Machine-learning estimates, not calculations

We ran surrogate r2SCAN on interstitial tungsten diffusion in 3C-CSi (3+ charge state) and found that its migration barrier is 2.27 eV. We ran ML-estimated HSE06 on Li on Hf's site next to Lu on Hf's site in HfO2 (Pca21) and found that its association energy (isolated defects minus complex) for (Li_Hf-Lu_Hf)[-1] formed from Li_Hf[0] + Lu_Hf[-1] is 0.55 eV. When the beryllium–carbon complex (Be_i–C_O) in β-Ga2O3 (C2/m, monoclinic) is calculated with ML-estimated HSE06 (remark: shallow levels aren't counted), the (0/+2) level relative to the valence band maximum is 2.44 eV. When the hafnium–hafnium complex (HfTi–HfTi) in anatase O2Ti is calculated with surrogate HSE06, the association energy (isolated defects minus complex) for neutral defects is -0.05 eV.